Surrogate-model predictions

At the ML-predicted r²SCAN+rVV10 level, R-3m Bi2Te2S(0001) on P-3m1 Ag2BaS2(0001) shows a work of separation of 0.57 J/m².
According to ML-predicted r²SCAN+rVV10, face-centered cubic Ag(111)/A15 Nb3Te(110) has a work of separation of 2.99 J/m².
According to ML-predicted r²SCAN+rVV10, Fm-3m Co2FeAl(110) on Pm-3m ThRh3(111) has a work of separation of 3.86 J/m².
At the ML-predicted r²SCAN+rVV10 level, cubic ScS(100)/tetragonal Ta2B(211) shows a work of separation of 2.22 J/m².
At the ML-predicted r²SCAN+rVV10 level, cubic AgBr(100)/cubic ZnGa2O4(100) shows a work of separation of 0.87 J/m².
At the ML-predicted r²SCAN+rVV10 level, WC-type ZrTe(11-20)/cubic CdTe(100) (remark: this method failed a lab check: work of separation) shows a work of separation of 1.07 J/m².
According to ML-predicted r²SCAN+rVV10, cubic K2Pt(110)/cubic PrN(100) has a work of separation of 0.74 J/m².
According to ML-predicted r²SCAN+rVV10, tetragonal MnPd(001)/cubic SrMg(110) has a work of separation of 2.32 J/m².
According to ML-predicted r²SCAN+rVV10, cubic LaMg2(100)/cubic AuZn(110) has a work of separation of 2.46 J/m².
At the ML-predicted r²SCAN+rVV10 level, P213 PtAl(100) on Pm-3m YPd3(111) shows a work of separation of 3.04 J/m².
According to ML-predicted r²SCAN+rVV10, rhombohedral Ni3C(10-14)/cubic TbHg(111) has a work of separation of 3.62 J/m².
At the ML-predicted r²SCAN+rVV10 level, ε-GaSe(0001)/monoclinic NdPO4(010) shows a work of separation of 0.23 J/m².
At the ML-predicted r²SCAN+rVV10 level, orthorhombic TiSi(001)/orthorhombic AlInN2(010) [wurtzite (10-10)] (remark: this method failed a lab check: work of separation) shows a work of separation of 2.23 J/m².
At the ML-predicted r²SCAN+rVV10 level, monoclinic Pt3Si(11-1)/hexagonal NiSb(10-10) shows a work of separation of 2.36 J/m².
At the ML-predicted r²SCAN+rVV10 level, cubic FeNi3(111)/trigonal SnSe2(0001) (remark: this method failed a lab check: work of separation) shows a work of separation of 2.3 J/m².
According to ML-predicted r²SCAN+rVV10, Fd-3m CoCr2O4(110) on Pnma Nd2S3(101) has a work of separation of 1.3 J/m².